Properties predicted by machine learning.

Mg3SbN (P63/mmc), (10-10) surface
functional: ML-r2SCAN
ionization energy: 4.48 eV

S4Nb4 (P63mc), neutral Nb vacancy, Nb-rich
functional: ML-r2SCAN+rVV10
formation energy: 0.62 eV

junction between In₀.₈₇₅Al₀.₁₂₅As₀.₆₈₇₅P₀.₃₁₂₅ and InAlAs (93.75% In) grown on AlP₀.₄₃₇₅Sb₀.₅₆₂₅(001)
functional: ML-HSE06 with spin–orbit coupling
remark: this method failed a lab check
electron barrier from the first layer into the second: -0.23 eV

NiAl(110)/Ba₂NF(101̄4) interface
functional: ML-r2SCAN+rVV10 with HSE06 band edges
remark: this method failed a lab check
electron barrier: 0.53 eV